Read every value below as a machine-learned estimate of what the stated method would give, not as a calculation or measurement. Some random noise has been added.

The table lists the ML-r2SCAN segregation energy for a substitutional Se atom at the plane of contact between NbB and Si(111) (remark: an idealized interface) as -2.2 eV.
Q: What is the ML-HSE06 binding energy of the added interstitial for interstitial Nb trapped by a vacancy decorated with three S on adjacent substitutional sites in Si (remark: all defects neutral)? A: 1.31 eV.
Using ML-r2SCAN, we find that the interfacial dopant segregation energy for interstitial Na at the amorphous Al0.5Ca0.5O0.91N0.23/Si3Ge(001) interface (remark: an idealized interface; a learned potential made the glass) is -1.6 eV.
For the Si-on-O substitution and an extra N atom between lattice sites side by side in GeO2 (P42/mnm), the pair stabilization energy (energy saved by combining two neutral defects into a neutral complex) at the ML-HSE06 level of theory is 6.1 eV.
Method: ML-r2SCAN; property: work of separation; structure: an overlayer of W(110) on B-ended Mo2B(001) (CuAl2 structure) with Zr at 0.33 monolayer coverage at the buried interface (remark: not checked against measurements); value: 2.3 J/m2.
In this work, the complex binding energy (sum of the two neutral formation energies minus that of the neutral pair) for the nearest-neighbour pair of P occupying one Zn site and the F_i defect in ZnO (P63mc) at the ML-HSE06 level is about 3.54 eV.
ML-r2SCAN+rVV10 predicts the work of adhesion (energy per area to part the interface into relaxed surfaces, leaving the impurity where the energy is lower) for Bi(0001) bonded to B-ended aluminium diboride-type ZrB2(0001) with S impurities at 3.5e14 cm⁻² in between (remark: this method has passed no lab check, and failed one on pairs that react) to be about 1.1 J/m2.
We report the ML-HSE06 pair binding energy (neutral charge states, negative if unbound) for substitutional Zr on the Ga site and a single Ti interstitial in adjacent positions in the InGaZnO4 (P2/m) lattice as -0.5 eV.
[ML-HSE06] The neutral binding energy (referenced to the two isolated neutral defects, positive if pairing is favoured) for the first-neighbour pair formed by Te substituting for S and C substituting for Mo in MoS2 (P63/mmc) is 0.5 eV.
If ML-HSE06 is used for the first-neighbour pair formed by Al at a site normally held by Te and substitutional C on the Mo site in monolayer MoTe2, the resulting binding energy (separated minus paired, all defects neutral) is about 2.3 eV.
Result for the first-neighbour pair formed by the H_Si substitutional defect and substitutional Re in silicon (remark: all defects neutral), ML-HSE06 level, binding energy: 2.4 eV.
According to ML-HSE06, the stepwise interstitial binding energy for a single O interstitial held at the vacancy-dopant cluster Si2V in Ge (remark: all defects neutral) equals about 3.1 eV.
For the defect-pair binding energy for one vanadium atom in an interstitial position immediately neighbouring Sc at a site normally held by N in orthorhombic Si2N2O (remark: all defects neutral), the ML-HSE06 value is 4.0 eV.
Going by ML-HSE06, the neutral-state binding energy for the Li-on-Ge substitution next to La on the Si sublattice in SiGe, ordered as zinc blende (the real alloy is random) should be about 2.9 eV.
With the ML-r2SCAN functional, the relaxed work of separation (impurity left on the energetically preferred surface) for an overlayer of Pt3Sn(111) on O-ended delafossite-type PdCoO2(0001) with O at a dose of 9.0e14 cm^-2 at the buried interface (remark: not checked against measurements) works out to about 0.75 J/m².
Method: ML-HSE06; property: neutral-pair binding energy (positive when the pair is more stable than its separate neutral parts); structure: a defect pair in zinc-blende BAs with the Zn-on-B substitution next to an extra Ta atom between lattice sites; value: 1.9 eV.
The ML-HSE06 number for the binding energy (separated minus paired, all defects neutral) of one Cu atom in an interstitial position and interstitial W on neighbouring sites in CaF2 (Fm-3m) is about -1.0 eV.
